* ReO3-type ScF₃(110) on a calcium ferrite-type SrIn₂O₄(001) substrate: ML-r2SCAN+rVV10 (remark: this method failed a lab check) work of separation 1.47 J/m²
* P63mc ZnS(10-10) [4H polytype] on Pnma Ru2Si(100), fit 2: ML-r2SCAN+rVV10 (remark: this method failed a lab check) work of separation 2.20 J/m²
* delafossite PtCoO₂(011̄2) on a rhombohedral CuAlO₂(011̄2) substrate: ML-r2SCAN+rVV10 (remark: this method failed a lab check) work of separation 1.73 J/m²
* P212121 GeF2(100) on R-3m Sb2Te2Se(0001): ML-r2SCAN+rVV10 (remark: this method failed a lab check) work of separation 0.21 J/m²
* face-centered cubic Th(111) on a hexagonal Li₃As(0001) substrate: ML-r2SCAN+rVV10 (remark: this method failed a lab check) work of separation 0.85 J/m²
* P-4m2 HgCdTe2(100) [zincblende (110)] on Pbcm TlF(100): ML-r2SCAN+rVV10 (remark: this method failed a lab check) work of separation 0.21 J/m²
* orthorhombic Nb₂C(011) on a tetragonal YSi₂(001) substrate, lattice match 2: ML-r2SCAN+rVV10 (remark: this method failed a lab check) work of separation 3.31 J/m²
* F-43m InSb(110) on P63/mmc Ti3AlC2(0001): ML-r2SCAN+rVV10 (remark: this method failed a lab check) work of separation 2.67 J/m²
* P4/mmm NbIr(110) on Pnnm Zr2Se(010): ML-r2SCAN+rVV10 (remark: this method failed a lab check) work of separation 3.80 J/m²
* cubic YZn(111) on an α-CaF₂(111) substrate: ML-r2SCAN+rVV10 (remark: this method failed a lab check) work of separation 0.72 J/m²
* I41md NbAs(001) on P4/mmm FePd(101), fit 2: ML-r2SCAN+rVV10 (remark: this method failed a lab check) work of separation 4.08 J/m²
* tetragonal BaTiO₃(110) on an orthorhombic SrSi₆N₈(100) substrate: ML-r2SCAN+rVV10 (remark: this method failed a lab check) work of separation 2.52 J/m²
* face-centered cubic Al(100) on a FeB-type ZrGe(110) substrate: ML-r2SCAN+rVV10 (remark: this method failed a lab check) work of separation 2.15 J/m²
* TiO₂(100) [P4₂/mnm] on an orthorhombic antiperovskite Ba₃GeO(010) substrate: ML-r2SCAN+rVV10 (remark: this method failed a lab check) work of separation 1.28 J/m²
* α-GaF₃(011̄2) on a corundum-type Cr₂O₃(011̄2) substrate: ML-r2SCAN+rVV10 (remark: this method failed a lab check) work of separation 1.71 J/m²
* hexagonal CdS(112̄0) on an orthorhombic ZnSiN₂(100) substrate: ML-r2SCAN+rVV10 (remark: this method failed a lab check) work of separation 1.08 J/m²
* delafossite PtCoO₂(0001) on a β-BaO₂H₂(001) substrate: ML-r2SCAN+rVV10 (remark: this method failed a lab check) work of separation 1.82 J/m²
* 3C-Ag(111) on an orthorhombic SrGa₂Te₄(010) substrate: ML-r2SCAN+rVV10 (remark: this method failed a lab check) work of separation 0.62 J/m²
* Fm-3m LiCl(100) on Pmc21 InGaN2(100) [wurtzite (11-20)], fit 2: ML-r2SCAN+rVV10 (remark: this method failed a lab check) work of separation 0.83 J/m²
* tetragonal SrHBr(001) on a hexagonal NiAs(101̄0) substrate: ML-r2SCAN+rVV10 (remark: this method failed a lab check) work of separation 0.29 J/m²
* R-3 MgPSe3(0001) on P63/mmc Ti2AlC(0001): ML-r2SCAN+rVV10 (remark: this method failed a lab check) work of separation 3.45 J/m²
* trigonal Zr₅Te₆(112̄0) on a rhombohedral Bi₂Te₂Se(0001) substrate: ML-r2SCAN+rVV10 (remark: this method failed a lab check) work of separation 0.66 J/m²
* trigonal ZrTe₂(0001) on a monoclinic As₂Se₃(010) substrate: ML-r2SCAN+rVV10 (remark: this method failed a lab check) work of separation 0.25 J/m²
* cubic ZnTe(110) on a cubic ZnTe(111)B substrate: ML-r2SCAN+rVV10 (remark: this method failed a lab check) work of separation 0.49 J/m²